Machine-learning estimates, not calculations

{"formula": "Cu2SnTe3(010) deposited on InAs(110)", "xc": "estimated r²SCAN+rVV10", "remark": "this method failed a lab check: work of separation", "work of separation [J/m²]": 1.02}
{"formula": "TiH2(101) deposited on AlP(110)", "xc": "estimated r²SCAN+rVV10", "remark": "this method failed a lab check: work of separation", "work of separation [J/m²]": 1.22}
{"formula": "Pm-3m ErMg(110) on Pm-3m Ti3AlN(100)", "xc": "estimated r²SCAN+rVV10", "work of separation [J/m²]": 2.44}
{"formula": "Ni2In3(10-10) deposited on ZrTe(10-11)", "xc": "estimated r²SCAN+rVV10", "work of separation [J/m²]": 2.41}
{"formula": "cubic ZnS(111)A deposited on TlSbTe2(0001)", "xc": "estimated r²SCAN+rVV10", "work of separation [J/m²]": 0.28}
{"formula": "Mo2C(010) deposited on RuAl(110)", "xc": "estimated r²SCAN+rVV10", "work of separation [J/m²]": 4.45}
{"formula": "TiAl3(112) deposited on BaBr2(001)", "xc": "estimated r²SCAN+rVV10", "remark": "this method failed a lab check: work of separation", "work of separation [J/m²]": 0.48}
{"formula": "Tc(10-11) deposited on Ta3N5(001)", "xc": "estimated r²SCAN+rVV10", "remark": "this method failed a lab check: work of separation", "work of separation [J/m²]": 3.57}
{"formula": "Mg(0001) deposited on NaMgF3(010)", "xc": "estimated r²SCAN+rVV10", "remark": "this method failed a lab check: work of separation", "work of separation [J/m²]": 0.39}
{"formula": "Ti3SiC2(0001) deposited on ZrB12(100)", "xc": "estimated r²SCAN+rVV10", "work of separation [J/m²]": 5}
{"formula": "LaCuO3(01-12) deposited on CaWO4(001)", "xc": "estimated r²SCAN+rVV10", "remark": "this method failed a lab check: work of separation", "work of separation [J/m²]": 1.06}
{"formula": "Ti3O(10-10) deposited on ZrTe(10-11)", "xc": "estimated r²SCAN+rVV10", "work of separation [J/m²]": 2.69}
{"formula": "NaMgF3(001) deposited on MoO3(100)", "xc": "estimated r²SCAN+rVV10", "work of separation [J/m²]": 0.2}
{"formula": "Fm-3m Au(111) on R3m NiS(11-20)", "xc": "estimated r²SCAN+rVV10", "work of separation [J/m²]": 1.23}
{"formula": "ThIr5(10-10) deposited on TiSi(001)", "xc": "estimated r²SCAN+rVV10", "work of separation [J/m²]": 4.32}
{"formula": "AlNbO4(20-1) deposited on Zn2PN3(100)", "xc": "estimated r²SCAN+rVV10", "work of separation [J/m²]": 1.01}
{"formula": "Sr(111)/Si-ended W5Si3(110) (W5Si3 type)", "xc": "estimated r²SCAN+rVV10", "remark": "this method has passed no lab check, and failed one on pairs that react", "work of separation [J/m²]": 1.85}
{"formula": "Mo(111) deposited on HfW2(100)", "xc": "estimated r²SCAN+rVV10", "work of separation [J/m²]": 5.04}
{"formula": "Fd-3m LaPt2(110) on P63/mmc Be(0001)", "xc": "estimated r²SCAN+rVV10", "work of separation [J/m²]": 3.15}
{"formula": "Pm-3m HoTl(111) on Pnma Fe3C(010)", "xc": "estimated r²SCAN+rVV10", "work of separation [J/m²]": 3.09}
{"formula": "Pnma SrNbO3(100) on P-421c Pd4Se(100)", "xc": "estimated r²SCAN+rVV10", "work of separation [J/m²]": 2.93}
{"formula": "Pm-3m ScRh3(100) on P-6m2 NbN(10-11)", "xc": "estimated r²SCAN+rVV10", "work of separation [J/m²]": 4.61}
{"formula": "Fm-3m RbH(110) on I4/mmm Ba2SnO4(001)", "xc": "estimated r²SCAN+rVV10", "work of separation [J/m²]": 0.45}
{"formula": "ferroelectric orthorhombic HfO2(110) deposited on CuBS2(101)", "xc": "estimated r²SCAN+rVV10", "work of separation [J/m²]": 1.2}